Estimated by a model fitted to DFT

{"formula": "cubic ZrMo2(111)/hexagonal Ru(0001)", "xc": "ML-r²SCAN+rVV10", "work per unit area to separate the interface into two free surfaces [J/m2]": 5.84}
{"formula": "hexagonal Ti5Si3(0001)/hexagonal La(0001)", "xc": "ML-r²SCAN+rVV10", "work per unit area to separate the interface into two free surfaces [J/m2]": 2.59}
{"formula": "cubic Fe4N(111)/grossite CaAl4O7(100)", "xc": "ML-r²SCAN+rVV10", "remark": "this method failed a lab check: work of separation", "work per unit area to separate the interface into two free surfaces [J/m2]": 1.52}
{"formula": "cubic ScAl3(100)/hexagonal Hf5Ge3(10-10)", "xc": "ML-r²SCAN+rVV10", "work per unit area to separate the interface into two free surfaces [J/m2]": 3.32}